Predictions of a model fitted to DFT for materials that may not exist (not first-principles results):

ML-r²SCAN+rVV10 run on Hf6C5O2 (space group P-3m1) finished: Young modulus = 298 GPa
ML-r²SCAN run on YRu3P2 (space group C2/m) finished: transport spin polarisation = 9 %
ML-r²SCAN+rVV10 run on CaHf2S7 (space group Pm) finished: gap to the next-higher conduction band = 0.4 eV
ML-HSE06 + SOC run on Ga0.375Al0.625As/In0.4375Al0.4375Ga0.125P, (001) orientation, at the in-plane lattice constant of Si0.75Ge0.25 finished: predicted energy gap of In0.4375Al0.4375Ga0.125P = 1.9 eV
ML-r²SCAN+rVV10 run on amorphous (Ta2O5)0.333(ZrO2)0.493(HfO2)0.173 (remark: a learned potential made the glass) finished: average bond distance = 2.05 Å
ML-r²SCAN run on GaSiGe2N5 (space group P212121) finished: largest piezoelectric shear constant d = 2.2 pC/N
ML-r²SCAN run on BaMg2In6O12 (space group P-6) finished: largest longitudinal component of the piezoelectric stress tensor in any direction = 0.3 C/m²
ML-r²SCAN + SOC run on Rb2EuBiH7 (space group P21/m) finished: valence-band spin splitting = 0.0 meV
ML-HSE run on RbHoS2 (space group R-3m) finished: reflectance in the transparent region below the gap = 0.12
ML-r²SCAN run on Rh2Ir5Zn12 (space group R-3m) finished: imaginary dielectric function ε_2 (interband only) at 0.5 eV = 72
ML-r²SCAN shifted to the HSE06 gap run on K3Y(BO3)2 (space group Pnma) finished: refractive index at 589 nm = 1.6
ML-r²SCAN run on Bi2TiO5 (space group Cmc21) finished: maximum longitudinal piezoelectric strain coefficient = 27 pC/N